Machine-learning estimates, not calculations

compound, case, functional, kinetic barrier to long-range diffusion [eV]
Mo, "S_Mo–V_Mo pair, bcc", ML-estimated r2SCAN, 1.42